At the ML-r²SCAN with HSE06 band edges level, a Te-for-As substitution in skutterudite IrAs$_3$ (defect formation energy minimized over growth conditions) (remark: further charges may be stable) shows a midgap formation energy of 1.00 eV.
At the ML-HSE06 level, the lanthanum gallium oxide La$_3$Ga$_5$O$_{12}$ (Ia$\bar{3}$d, no. 230) shows a predicted energy gap of 4.83 eV.
According to ML-r²SCAN, a (010) slab of Tl$_2$Cu$_2$GeSe$_4$ (Fmm2, no. 42) has an ionization energy of 4.02 eV.
At the ML-r²SCAN+rVV10 with HSE06 band edges level, I4/mmm Ba2ZrO4(001) on Fm-3m RbI(100) shows a valence band offset ΔE$_v$ (positive if lower in RbI) of 0.68 eV.
According to ML-r²SCAN, the yttrium indium telluride Y$_5$In$_4$Te (I4/m, no. 87) has an unscreened plasma frequency ω$_p$ from the r²SCAN functional of 2.86 eV.
According to ML-HSE06+SOC, Hg$_x$Zn$_{1-x}$Se (x = 0.5)/InAs$_{1-x}$P$_x$ (x = 0.375) on InP(001) (remark: this method failed a lab check) has a valence band offset ΔE$_v$ (positive if lower in InAs$_{0.625}$P$_{0.375}$) of -0.37 eV.
At the ML-r²SCAN with HSE06 band edges level, Co on Hf's site in BeHfP2 (I-42d) (in the growth that favours it most) (remark: further charges may be stable) shows a midgap formation energy of 2.64 eV.
At the ML-r²SCAN level, YAu on Si(110), with segregated Zr shows an interfacial energy σ of 0.05 J m-2.